Machine-learning estimates, not calculations

Zr5Si3(0001) [P63/mcm]/tellurium dioxide (100) [P41212] interface / ML-estimated r2SCAN+rVV10 (remark: this method failed a lab check: work of separation) / work of separation (WoS): 4.14 J m⁻²
lanthanum indate (010) (orthorhombic perovskite structure) with a copper(001) overlayer / ML-estimated r2SCAN+rVV10 (remark: this method failed a lab check: a work of adhesion's change between two substrates) / interfacial cleavage energy: 2.13 J m⁻²
Cmcm TiSi2(010) on P-3m1 CaZn2As2(0001) / ML-estimated r2SCAN+rVV10 (remark: this method failed a lab check: work of separation) / work of separation (WoS): 2.05 J m⁻²
beryllium telluride (110) [F-43m]/Sb2AsS2(20-1) [C2/m] interface / ML-estimated r2SCAN+rVV10 / work of separation (WoS): 0.27 J m⁻²
rhodium(111) [Fm-3m]/YPt2(111) [Fd-3m] interface / ML-estimated r2SCAN+rVV10 / work of separation (WoS): 4.3 J m⁻²
YRh2(100) [Fd-3m]/calcium titanate (100) [Pnma] interface / ML-estimated r2SCAN+rVV10 (remark: this method failed a lab check: work of separation) / work of separation (WoS): 1.77 J m⁻²
tantalum(100) [Im-3m]/osmium monosilicide (100) [P213] interface / ML-estimated r2SCAN+rVV10 (remark: this method failed a lab check: work of separation) / work of separation (WoS): 5.53 J m⁻²
Cr3C(011) [Pnma]/copper niobium sulfide (100) [P-43m] interface / ML-estimated r2SCAN+rVV10 (remark: this method failed a lab check: work of separation) / work of separation (WoS): 2.56 J m⁻²
SrHg(110) [Pm-3m]/Si3Ge(112) [P-4m2] [diamond structure (110)] interface / ML-estimated r2SCAN+rVV10 (remark: this method failed a lab check: work of separation) / work of separation (WoS): 2.09 J m⁻²
scandium nitride (100) [Fm-3m]/potassium oxide (111) [Fm-3m] interface / ML-estimated r2SCAN+rVV10 / work of separation (WoS): 0.34 J m⁻²
La(001) on Ta-ended TaN(0001) (tungsten carbide structure) / ML-estimated r2SCAN+rVV10 (remark: this method has passed no lab check, and failed one on pairs that react) / interfacial cleavage energy: 2.98 J m⁻²
hafnium oxide (101) (tetragonal zirconia structure) with a lead(111) overlayer / ML-estimated r2SCAN+rVV10 (remark: this method failed a lab check: a work of adhesion's change between two substrates) / interfacial cleavage energy: 0.47 J m⁻²
niobium arsenide (001) [I41md]/chromium triiodide (0001) [R-3] interface / ML-estimated r2SCAN+rVV10 (remark: this method failed a lab check: work of separation) / work of separation (WoS): 1.57 J m⁻²
nickel germanide (011) [Pnma]/TaRu(111) [P4/mmm] interface / ML-estimated r2SCAN+rVV10 / work of separation (WoS): 3.87 J m⁻²
NdGa2(0001) [P6/mmm]/silicon diselenide (100) [Ibam] interface / ML-estimated r2SCAN+rVV10 (remark: this method failed a lab check: work of separation) / work of separation (WoS): 1.62 J m⁻²
tellurium trioxide (01-12) [R-3c]/platinum(II) sulfide (101) [P42/mmc] interface / ML-estimated r2SCAN+rVV10 / work of separation (WoS): 1.57 J m⁻²